## rhombohedral Cr3GaMn2S8 (R-3m, #166)
ML-HSE06 results
predicted band gap: 1.96 eV

## trigonal AuCu2Y3 (P-3m1, #164)
ML-r2SCAN results
energy of formation: -0.46 eV/atom

## cubic Cu3Sc (Pm-3m, #221)
ML-r2SCAN results
plasma frequency: 5.58 eV

## largely disordered Zr3Os on amorphous ZrO2 with 7 O/nm² between them
ML-r2SCAN results
remark: a learned potential made the glass; this method failed a lab check
effective work function: 3.54 eV

## InGaAs2 (001) (P-4m2) [zincblende (100)]/CaPtO3 (110) (Cmcm) interface
ML-r2SCAN+rVV10 with HSE06 band edges results
valence offset (film less substrate): 0.63 eV

## triclinic MnNb2O6 (manganese(II) niobate) (P-1, #2)
ML-r2SCAN results
static permittivity: 19.8

## Al0.1875Ga0.8125As0.75P0.25/gallium phosphide heterojunction grown on GaAs(001)
ML-HSE06 + SOC results
remark: this method failed a lab check
electron barrier from the first layer into the second: -0.23 eV

## monoclinic O8SiTa2Zr (C2/m, #12), Cl_{O}
ML-HSE06 results
remark: further charges may be stable
transition level above valence band (+1/0): 1.32 eV

## Mn4WC5 (I4/m), (310) surface
ML-r2SCAN results
work function: 4.36 eV

## tetragonal Au4CuY5 (P4/mmm, #123)
ML-r2SCAN results
shear modulus: 36.1 GPa

## Sr2PtGa3 (Cmcm)
ML-r2SCAN results
predicted band gap: 0.00 eV

## tetragonal C2W3 (P4/mbm, #127)
ML-r2SCAN results
mean linear thermal expansion at 300 K: 5.5 ppm/K

## orthorhombic AlAsO4 (aluminum orthoarsenate) (C222_1, #20)
ML-r2SCAN results
mean lattice thermal conductivity with one isotope of each element at 300 K by the Boltzmann equation in r2SCAN: 3.9 W/(m K)

## Al host with Tl solute at T = 650 K
ML-r2SCAN results
free energy of segregation to grain boundaries: -0.75 eV

## pentaniobium trisilicide/SiGe (110) contact
ML-r2SCAN results
interface energy: 1.38 J/m²

## trigonal As2Cd2Sn (P-3m1, #164)
ML-r2SCAN+rVV10 results
energy of formation: -0.10 eV/atom

## CdS0.6875Se0.0625Te0.25/GaAsP (12.5% P) heterojunction grown on GaSb(001)
ML-HSE06 + SOC results
remark: this method failed a lab check
electron barrier from the first layer into the second: -0.10 eV

## orthorhombic Ba2H4Zn (Pnma, #62), (121) facet
ML-r2SCAN+rVV10 results
surface energy: 0.60 J/m2

## monoclinic S3Sc3Se (Cc, #9)
ML-HSE06 results
predicted band gap: 0.00 eV

## VTc (100) (Pm-3m) on SrTiN2 (001) (P4/nmm)
ML-r2SCAN+rVV10 results
remark: this method failed a lab check
work of separation: 2.14 J/m²

## Cs4K8Ti6Zn3As12 (P21/c), As on Zn's site, in the growth that favours it most
ML-r2SCAN with HSE06 band edges results
remark: further charges may be stable
formation energy with Fermi level in mid gap: 0.97 eV

## rhombohedral Os4Ru5Sb4Ti7 (R3m, #160)
ML-r2SCAN results
hole mass: 0.49 m_e

## amorphous Ge27S45Te22Se6
ML-r2SCAN+rVV10 results
remark: a learned potential made the glass
density: 3.65 g/cm³

## perovskite manganese metatitanate, (013) facet, from the bulk band edges
ML-r2SCAN results
ionization energy: 5.77 eV

## orthorhombic Ag2CdGeS4 (Pna2_1, #33), Cr_{Ge}
an ML model of the study of a defect (r2SCAN, against HSE06's band edges) results
remark: further charges may be stable
defect's formation energy in mid-gap, under the growth that favours it: 1.03 eV

## amorphous Te62La18Bi14W6 oxide
ML-r2SCAN results
remark: a learned potential made the glass
static dielectric constant: 20.2

## Cs3AcAs2O6 (P-3m1)
ML-HSE06 results
predicted band gap: 4.66 eV

## zirconium trisulfide monolayer/hafnium ditelluride interface
ML-r2SCAN+rVV10 with HSE06 band edges results
remark: this method failed a lab check
electron barrier: 0.27 eV

## rhombohedral As3Ca3Ge9Pd4Sr9 (R-3m, #166)
ML-r2SCAN results
predicted band gap: 0.00 eV

## niobium (110) on top of beryllium aluminate (101)
ML-r2SCAN+rVV10 with HSE06 band edges results
electron barrier: 3.97 eV

## PbLaCuS3 (P42/mnm), temperature: 300
ML-r2SCAN results
mean lattice thermal conductivity with one isotope of each element at 300 K by the Boltzmann equation in r2SCAN: 0.89 W/(m K)

## trigonal Ca2HfN2 (P-3m1, #164)
ML-r2SCAN results
phonon-limited resistivity at 300 K: 13.2 μΩ cm